Read every value below as a machine-learned estimate of what the stated method would give, not as a calculation or measurement. Some random noise has been added.

The estimated DFT-r2SCAN result for the interfacial segregation energy of a-Mg₀.₈Al₀.₂O₁.₁ on Si(001) with one titanium atom in an interstitial position at the interface (remark: an idealized interface; a learned potential made the glass) is -0.80 eV.
For a single chromium interstitial where Ag (fcc) meets Si(110) (remark: an idealized interface), the segregation energy (best interface site versus semiconductor bulk, negative values favour pile-up) expected from estimated DFT-r2SCAN is -0.96 eV.
The entry for the Ga/SiGe(001) heterointerface hosting an interstitial lithium atom (remark: an idealized interface) records the estimated DFT-r2SCAN segregation energy (energy change on moving the dopant from inside the semiconductor to its most stable interface site) as about -1.0 eV.
With exchange and correlation described by estimated DFT-HSE06, the pairing energy for neutral pair from neutral constituents (positive = bound) for a vacancy of O next to interstitial S in HfSiO4 (I41/amd) is 8.38 eV.
In estimated DFT-HSE06, the binding energy (positive if they attract) (between neutral defects) associated with an Ag dopant on a Ge site paired with the Zr interstitial (Ag(Ge)–Zr(i)) in tetragonal germanium dioxide is 5.73 eV.
For a complex of Ru on a lattice site and Na in an interstitial position in Ge, estimated DFT-HSE06 gives the pair binding energy (neutral defects, energy released on pairing) as 0.7 eV.
In this work, the binding energy (positive if they attract) (between neutral defects) for a pair made of molybdenum substituting for gallium and fluorine substituting for antimony in zinc-blende GaSb (F-43m) at the estimated DFT-HSE06 level is 1.0 eV.
For the C_Mo substitutional defect and an extra platinum atom on the monolayer on neighbouring sites in monolayer MoTe₂, estimated DFT-HSE06 gives the binding energy (energy released when two neutral defects form a neutral pair) as 3.5 eV.
Within estimated DFT-HSE06, the Eb (positive means attraction) for neutral defects for a germanium substitutional paired with a lithium substitutional in cubic carbon (Fd-3m) comes to 3.9 eV.
Evaluating the segregation energy per atom (most stable interface position minus a position inside the semiconductor) for gold at an interstitial site at the interface that Si(110) forms with AuZn (remark: an idealized interface) with estimated DFT-r2SCAN gives -2.4 eV.
Estimated r2SCAN+rVV10 work of separation (relaxed separated slabs minus the joined interface, per unit area, with the impurity on its preferred side) for the Cu(111)/NaTaO₃(010) boundary decorated with 0.40 ML of boron (remark: this method failed a lab check: a work of adhesion's change between two substrates): 0.9 J m-2.
System: the silver–tin complex (Ag(Ge)–Sn(Ge)) in zinc-blende SiGe (F-43m, an ordered alloy); functional: estimated DFT-HSE06; association energy (> 0 is attractive) for neutral pair from neutral constituents: 0.0 eV.
Turning to arsenic on a host lattice site at the Sb/Si(001) interface (remark: an idealized interface), the estimated DFT-r2SCAN bulk-to-interface transfer energy (dopant energy at the best interface site minus that in the semiconductor) amounts to -1.1 eV.
Estimated DFT-HSE06 binding energy (positive if they attract) (between neutral defects) for a sodium interstitial paired with a bismuth substitutional (Na_i–Bi_Ge) in Ge: 0.23 eV.
Within estimated DFT-HSE06, the pair binding energy (isolated defects minus complex) for neutral pair from neutral constituents for Y on Si's site next to interstitial F in diamond cubic Si (Fd-3m) comes to 2.3 eV.
For a system consisting of a pair of adjacent defects in monolayer MoTe₂ comprising an added copper atom on top of the layer and one cobalt atom adsorbed on the sheet (remark: all defects neutral), the estimated DFT-HSE06 defect-defect binding energy is 0.6 eV.
The relaxed separation work (lower of the values for leaving the impurity on the film or on the substrate) obtained with estimated r2SCAN+rVV10 for the interface between Sn(100) and NbN(001) containing 12.4 hydrogen atoms per square nanometre (remark: this method has passed no lab check, and failed one on pairs that react) is 0.8 J m-2.
This section concerns a single tellurium atom replacing Si where IrO₂ meets Si(111) (remark: an idealized interface), whose segregation energy (final minus initial energy as the dopant leaves the semiconductor interior for the best interface site) in estimated DFT-r2SCAN is -3.0 eV.
